Ir3RuIn8 [R-3, no. 148] by ML-r2SCAN+rVV10 -> Poisson coefficient 0.35
Ca2CuBN2 [Pmmm, no. 47] by ML-DFT-r2SCAN -> Poisson coefficient 0.28
Y3GaBi5S3O21 [Cc, no. 9] by ML-r2SCAN+U -> Poisson coefficient 0.28
Ca2La6Al16BRh14 [P31m] by ML-DFT-r2SCAN -> Poisson coefficient 0.34
Hf3PdAg2 [P-3m1, no. 164] by ML-DFT-r2SCAN -> Poisson coefficient 0.40
La6Y3Al3In3Ga13Ni2 [Pmmm, no. 47] by ML-DFT-r2SCAN -> Poisson coefficient 0.23
Sr2IrSi2 [C2/m] by ML-DFT-r2SCAN -> Poisson coefficient 0.23
MnNi4Ga [C2/m, no. 12] by ML-DFT-r2SCAN -> Poisson coefficient 0.32